ML-r2SCAN gives RuTaO4 (C2/m) (300 K) a heat-capacity-weighted anharmonic phonon linewidth as a percentage of frequency of 1.05.
ML-r2SCAN predicts that HoNbO4 (P2/c) (at 300 K) has a heat-capacity-weighted anharmonic phonon linewidth as a percentage of frequency of 2.04.
ML-r2SCAN+U predicts that FePtAsO6 (P-31c) (300 K) has a heat-capacity-weighted anharmonic phonon linewidth as a percentage of frequency of 0.98.
ML-r2SCAN+rVV10 predicts that LaAgTe2 (Imm2) (300 K) has a heat-capacity-weighted anharmonic phonon linewidth as a percentage of frequency of 5.69.